Estimates, from a fitted model

For each compound: ML-estimated band gap energy [eV]; ML-estimated enthalpy of formation [eV/atom]; ML-estimated volume per atom V₀ [Å³]
Hg0.2Ga0.78Sb0.8Te0.22: 0.47, -0.21, 29.5
K<sub>2</sub>O<sub>10</sub>Si<sub>3</sub>Yb<sub>2</sub>: 4.07, -3.2, 13.86
Sr<sub>4</sub>Ca<sub>5</sub>Zr<sub>3</sub>N<sub>10</sub>: 2.01, -1.3, 17.35
Ba<sub>0.02</sub>Sr<sub>10.98</sub>Ti<sub>10</sub>O<sub>31</sub>: 3.26, -3.5, 11.97
MnO<sub>0.5</sub>Se<sub>0.5</sub>: 2.53, -1.3, 16.94
CuAl<sub>0.45</sub>Ga<sub>0.55</sub>O<sub>2</sub>: 2.81, -1.9, 10.75
TmRhS<sub>3</sub>: 1.04, -1.4, 17.98
Al<sub>0.37</sub>In<sub>0.63</sub>As: 1.25, -0.40, 25.7
CsNdCdSe3: 2.49, -1.6, 32.2
Mg<sub>0.04</sub>Cd<sub>3.96</sub>BiB<sub>3</sub>O<sub>10</sub>: 3.06, -1.9, 12.18
Sn<sub>0.04</sub>As<sub>0.96</sub>: 0.80, 0.01, 23.3
BaAg<sub>0.99</sub>Cu<sub>0.01</sub>ScTe<sub>3</sub>: 1.09, -1.3, 30.0
Co<sub>0.46</sub>Ni<sub>0.54</sub>O<sub>3</sub>Ti: 2.27, -2.5, 10.25
Cs<sub>2</sub>SnI<sub>3</sub>Cl<sub>3</sub> (Fm-3m): 1.99, -1.4, 37.8
SrZr0.65Ti0.35O3 (Pm-3m): 3.61, -3.6, 13.11
Rb<sub>2</sub>AgAuBr<sub>4.6</sub>I<sub>1.4</sub>: 1.43, -1.0, 35.0